Surrogate-model predictions

We ran surrogate r²SCAN+rVV10 on Fm3̄m barium oxide (100) covered by P4/mmm NbIr(110) (remark: this method failed a lab check: work of separation) and found that its W_sep is 2.45 J/m2.
When I4̄2d copper aluminum ditelluride (110) covered by Fd3̄m dititanium carbide (110) is calculated with surrogate r²SCAN+rVV10 (remark: this method failed a lab check: work of separation), the W_sep is 3.09 J/m2.
When P-6m2 TaN(10-10) on P63/mmc PdTe(10-10) is calculated with surrogate r²SCAN+rVV10, the W_sep is 0.58 J/m2.
We ran surrogate r²SCAN+rVV10 on Cmc2₁ potassium trisulfide (010) covered by R3̄m KLaO₂(101̄4) and found that its W_sep is 0.6 J/m2.
We ran surrogate r²SCAN+rVV10 on Fm3̄m barium telluride (100) covered by I4/mcm barium ditelluride (101) and found that its W_sep is 0.47 J/m2.
We ran surrogate r²SCAN+rVV10 on Pm3̄m YbHg(111) covered by P6̄m2 molybdenum phosphide (0001) and found that its W_sep is 2.91 J/m2.
When R3̄m MgB₉N(0001) covered by P6₃/mmc ZrNi₃(0001) is calculated with surrogate r²SCAN+rVV10 (remark: this method failed a lab check: work of separation), the W_sep is 4.99 J/m2.
We ran surrogate r²SCAN+rVV10 on Pmmn Ag3Sn(001) on I41/amd LuVO4(110) (remark: this method failed a lab check: work of separation) and found that its W_sep is 0.49 J/m2.
When R3̄ chromium germanium telluride (0001) covered by P6₃/m Nb₃Se₄(112̄0) is calculated with surrogate r²SCAN+rVV10 (remark: this method failed a lab check: work of separation), the W_sep is 0.26 J/m2.
When I4/mmm lithium cyanamide (100) covered by I4/mmm Ba₄As₂O(110) is calculated with surrogate r²SCAN+rVV10, the W_sep is 0.21 J/m2.
We ran surrogate r²SCAN+rVV10 on tungsten(110) on a Sc-terminated scandium diboride (112̄1) (aluminium diboride type) substrate (remark: this method has passed no lab check, and failed one on pairs that react) and found that its W_sep is 2.86 J/m2.
When Pm3̄m nickel monoaluminide (110) covered by Pnma nickel germanide (001) is calculated with surrogate r²SCAN+rVV10, the W_sep is 2.44 J/m2.
When P3̄m1 lanthanum oxysulfide (0001) covered by Im3̄m tungsten(110) is calculated with surrogate r²SCAN+rVV10 (remark: this method failed a lab check: work of separation), the W_sep is 1.5 J/m2.
When C2/m CoGe(110) on I4/mmm La2BiO2(103) is calculated with surrogate r²SCAN+rVV10, the W_sep is 1.54 J/m2.
When Fm3̄m Co₂FeAl(100) covered by P6₃mc molybdenum mononitride (101̄0) is calculated with surrogate r²SCAN+rVV10, the W_sep is 4.28 J/m2.
We ran surrogate r²SCAN+rVV10 on palladium(001) on a rhenium trioxide (110) (rhenium trioxide type) substrate (remark: this method has passed no lab check, and failed one on pairs that react) and found that its W_sep is 0.9 J/m2.
When Pt₃Sn(111) on a lithium chloride (110) (rock salt type) substrate is calculated with surrogate r²SCAN+rVV10 (remark: this method failed a lab check: a work of adhesion's change between two substrates), the W_sep is 0.47 J/m2.
When P4₂/mnm magnesium hydride (110) covered by P3̄m1 hafnium disulfide (0001) is calculated with surrogate r²SCAN+rVV10, the W_sep is 0.25 J/m2.
When R3̄ MgPdF₆(011̄2) covered by Im3̄m tantalum(110) is calculated with surrogate r²SCAN+rVV10 (remark: this method failed a lab check: work of separation), the W_sep is 5.79 J/m2.
When Fm-3m LiI(100) on R-3m Ba3As2O8(0001) is calculated with surrogate r²SCAN+rVV10, the W_sep is 0.31 J/m2.
We ran surrogate r²SCAN+rVV10 on P3₁21 germanium dioxide (101̄1) covered by P6/mmm ThNi₂(101̄1) (remark: this method failed a lab check: work of separation) and found that its W_sep is 2.87 J/m2.
We ran surrogate r²SCAN+rVV10 on P4₂/mnm magnesium fluoride (101) covered by P6₃/mmc technetium(0001) (remark: this method failed a lab check: work of separation) and found that its W_sep is 0.93 J/m2.
We ran surrogate r²SCAN+rVV10 on R3̄m bismuth telluride (0001) covered by R3̄m RbHoS₂(101̄1) and found that its W_sep is 0.22 J/m2.
We ran surrogate r²SCAN+rVV10 on R3̄m LiPb(112̄0) covered by Cmcm zirconium disilicide (010) and found that its W_sep is 1.84 J/m2.
When Fm3̄m lanthanum monoselenide (100) covered by I4/mmm TiGa₃(001) is calculated with surrogate r²SCAN+rVV10, the W_sep is 1.5 J/m2.
We ran surrogate r²SCAN+rVV10 on Pm3̄m potassium tantalate (100) covered by Pnnm tetraindium triselenide (010) and found that its W_sep is 0.31 J/m2.
When Fm3̄m sodium bromide (110) covered by Fm3̄m sodium iodide (100) is calculated with surrogate r²SCAN+rVV10, the W_sep is 0.21 J/m2.
We ran surrogate r²SCAN+rVV10 on P6₃/mmc Ti₂AlN(101̄0) covered by P3̄m1 titanium diselenide (0001) and found that its W_sep is 1.1 J/m2.
When Imma BaAg₂(121) covered by I4̄ trinickel phosphide (100) is calculated with surrogate r²SCAN+rVV10, the W_sep is 2.11 J/m2.
When P6₃/mmc cobalt(0001) covered by Fm3̄m yttrium dihydride (111) is calculated with surrogate r²SCAN+rVV10, the W_sep is 2.36 J/m2.
We ran surrogate r²SCAN+rVV10 on Cmc2₁ disilicon dinitride oxide (010) covered by R3̄c nickel carbide (011̄2) (remark: this method failed a lab check: work of separation) and found that its W_sep is 2.62 J/m2.
We ran surrogate r²SCAN+rVV10 on R-3c CaCO3(10-14) on Fm-3m SrO(100) and found that its W_sep is 0.5 J/m2.